ML-r²SCAN predicts that C6H8N2O2S (space group P-1, triclinic) has a h⁺ polaron binding energy of 197 meV. ML-r²SCAN predicts that Cu2AgGe12Pd6 (space group P4/mmm, tetragonal) has a position of the lowest plasmon resonance of 16 eV. ML-r²SCAN gives AgMn(CO3)2 (space group P-1, triclinic) a band gap pressure coefficient of -25 meV/GPa. ML-r²SCAN predicts that DyLa2PtRu (space group P4/mmm, tetragonal) has an ε_2 at 1 eV excluding the intraband (Drude) term of 30. ML-r²SCAN+U gives CuFeGaO4 (space group P21, monoclinic) (for T = 300 K) a lattice component of thermal conductivity (κ_l) of 7 W/mK. ML-r²SCAN predicts that Dy2CrNi2Ir4Pd (space group R3m, rhombohedral) has an ε_2 at 0.75 eV excluding the intraband (Drude) term of 68. ML-r²SCAN+U gives CdCoGe2O6 (space group P21/c) a m*_DOS (electrons) of 0.3 m_0. ML-r²SCAN predicts that NiSe3Ga4 (space group R3, rhombohedral) has an E_coh of 3.5 eV per atom.